Estimates for ideal, clean interfaces

{"compound": "TiAlN2(110) [rock salt (100)]/KDyS2(10-14) interface", "method": "surrogate r²SCAN+rVV10", "remark": "this method failed a lab check: work of separation", "work of separation [J/m²]": 1.05}
{"compound": "cubic GeTe(100)/ZnF2(100) interface", "method": "surrogate r²SCAN+rVV10", "work of separation [J/m²]": 0.32}
{"compound": "P63/mcm Y5Si3(10-10) on Pm-3m TmAu(110)", "method": "surrogate r²SCAN+rVV10", "work of separation [J/m²]": 2.45}
{"compound": "Fm-3m Al(110) on F-43m LiZnN(100)", "method": "surrogate r²SCAN+rVV10", "remark": "this method failed a lab check: work of separation", "work of separation [J/m²]": 1.78}
{"compound": "Nb2AlC(10-10)/ScAuSn(110) interface", "method": "surrogate r²SCAN+rVV10", "remark": "this method failed a lab check: work of separation", "work of separation [J/m²]": 2.18}
{"compound": "TiSi2(010) (Cmcm)/Pd4S(001) interface", "method": "surrogate r²SCAN+rVV10", "work of separation [J/m²]": 4.61}
{"compound": "Zr2InN(10-10)/CsPbF3(100) interface", "method": "surrogate r²SCAN+rVV10", "remark": "this method failed a lab check: work of separation", "work of separation [J/m²]": 0.57}
{"compound": "Pt2Ge(10-11)/Mn2Au(103) interface", "method": "surrogate r²SCAN+rVV10", "work of separation [J/m²]": 3.02}
{"compound": "Pm-3m YAg(110) on P4/nmm CuMnAs(001)", "method": "surrogate r²SCAN+rVV10", "work of separation [J/m²]": 2.95}
{"compound": "Cmcm Nb2B3(010) on Fd-3m Bi2Ru2O7(100)", "method": "surrogate r²SCAN+rVV10", "work of separation [J/m²]": 3.62}
{"compound": "Ta(110)/ThRh3(110) interface", "method": "surrogate r²SCAN+rVV10", "work of separation [J/m²]": 5.32}
{"compound": "Rh(100)/Nb4O5(101) interface", "method": "surrogate r²SCAN+rVV10", "work of separation [J/m²]": 2.95}
{"compound": "Cmcm ScGe2(010) on Fm-3m La(110)", "method": "surrogate r²SCAN+rVV10", "work of separation [J/m²]": 2.82}
{"compound": "HfB2(0001)/W2B(211) interface", "method": "surrogate r²SCAN+rVV10", "work of separation [J/m²]": 6.04}
{"compound": "P-3m1 Ta2C(01-11) on Pm-3m YMg(110)", "method": "surrogate r²SCAN+rVV10", "work of separation [J/m²]": 2.68}
{"compound": "NaCl(100)/SrWO4(001) interface", "method": "surrogate r²SCAN+rVV10", "work of separation [J/m²]": 0.61}
{"compound": "Pnma PtSi(101) on C2/c SrAl4O7(110)", "method": "surrogate r²SCAN+rVV10", "remark": "this method failed a lab check: work of separation", "work of separation [J/m²]": 1.52}
{"compound": "Zn(0001)/RbO(011) interface", "method": "surrogate r²SCAN+rVV10", "remark": "this method failed a lab check: work of separation", "work of separation [J/m²]": 0.38}
{"compound": "TiN(100)/AcOCl(001) interface", "method": "surrogate r²SCAN+rVV10", "remark": "this method failed a lab check: work of separation", "work of separation [J/m²]": 0.46}
{"compound": "PrCd(110)/Nb2GaC(0001) interface", "method": "surrogate r²SCAN+rVV10", "work of separation [J/m²]": 3.01}
{"compound": "Cu(100)/MgTe2(100) interface", "method": "surrogate r²SCAN+rVV10", "remark": "this method failed a lab check: work of separation", "work of separation [J/m²]": 1.19}
{"compound": "P63/mcm Nb5N6(10-10) on Cmce Ta3I7(001)", "method": "surrogate r²SCAN+rVV10", "remark": "this method failed a lab check: work of separation", "work of separation [J/m²]": 0.88}
{"compound": "PbSe(110)/ZnGa2O4(110) interface", "method": "surrogate r²SCAN+rVV10", "work of separation [J/m²]": 0.86}
{"compound": "Fm-3m Co2MnGa(110) on P6/mmm ZrB2(10-11)", "method": "surrogate r²SCAN+rVV10", "work of separation [J/m²]": 3.93}